Q: What does ML-DFT-HSE06 give for Si0.09As0.24Se0.05S0.62 glass (remark: a learned potential made the glass)?
A: The estimated gap without tail states is 2.94 eV.

Task: estimate the ML-DFT-r2SCAN result for amorphous Si49Sc26Sr25 oxide (remark: a learned potential made the glass).
Answer: estimated gap with tail states 4.41 eV

Task: estimate the ML-r2SCAN+D3 result for Ga0.27Ge0.22Sb0.22Te0.29 glass (remark: a learned potential made the glass).
Answer: estimated gap without tail states 1.18 eV

Task: estimate the ML-r2SCAN+D3 result for amorphous S52Ge9Se39 (remark: a learned potential made the glass).
Answer: estimated gap without tail states 2.04 eV

Task: estimate the ML-DFT-r2SCAN result for SiScTaTiOxNy glass (Si:Sc:Ta:Ti = 79:8:7:6, O:N = 63:37) (remark: a learned potential made the glass).
Answer: estimated gap with tail states 2.25 eV

Q: What does ML-DFT-HSE06 give for Ge0.36As0.13Se0.51 glass (remark: a learned potential made the glass)?
A: The estimated gap without tail states is 1.91 eV.

Task: estimate the ML-DFT-HSE06 result for Ga0.18Ge0.29As0.19Se0.34 glass (remark: a learned potential made the glass).
Answer: estimated gap without tail states 1.83 eV

Task: estimate the ML-r2SCAN+D3 result for Si0.16As0.24Se0.6 glass (remark: a learned potential made the glass).
Answer: estimated gap without tail states 2.00 eV

Q: What does ML-DFT-r2SCAN give for Y0.47Si0.3Sr0.23O1.535 glass (remark: a learned potential made the glass)?
A: The estimated gap with tail states is 4.25 eV.

Task: estimate the ML-DFT-HSE06 result for amorphous Ge16As14Te59Se11 (remark: a learned potential made the glass).
Answer: estimated gap without tail states 1.41 eV

Q: What does ML-DFT-r2SCAN give for amorphous S74Al15Y11 oxynitride with 10% N (remark: a learned potential made the glass)?
A: The estimated gap with tail states is 3.83 eV.

Q: What does ML-DFT-HSE06 give for amorphous Sb68Al32 oxynitride with 20% N (remark: a learned potential made the glass)?
A: The estimated gap with tail states is 2.98 eV.

Task: estimate the ML-DFT-r2SCAN result for amorphous Al61Sc20Si19 oxide (remark: a learned potential made the glass).
Answer: estimated gap with tail states 4.28 eV

Task: estimate the ML-DFT-r2SCAN result for SiYOxNy glass (Si:Y = 72:28, O:N = 67:33) (remark: a learned potential made the glass).
Answer: estimated gap with tail states 3.62 eV

Task: estimate the ML-DFT-r2SCAN result for amorphous S64Y36 oxide (remark: a learned potential made the glass).
Answer: estimated gap with tail states 4.45 eV

Q: What does ML-DFT-HSE06 give for Al0.18Sb0.15Te0.26Se0.41 glass (remark: a learned potential made the glass)?
A: The estimated gap without tail states is 1.80 eV.